Task: estimate the ML-HSE06 with spin-orbit coupling where it matters, averaged at 300 K, over all directions result for ScAl13N14 (P3).
Answer: average hole effective mass (HSE06) 2.89 m0

Task: estimate the ML model of an optimally tuned hybrid with spin-orbit coupling result for Ag1 As2 Ba1 Li1 Sr1 (P63/mmc).
Answer: predicted band gap 1.00 eV

Task: estimate the ML-r2SCAN meta-GGA result for Ga1 Pt2 Rh2 (Cmm2).
Answer: modulus of rigidity (G) 86 GPa

Task: estimate the ML-r2SCAN+rVV10 with HSE06 band edges result for Fm-3m Co2MnAl(100) on I-42d ZnGeP2(101) (remark: this method failed a lab check).
Answer: n-type barrier height 1.18 eV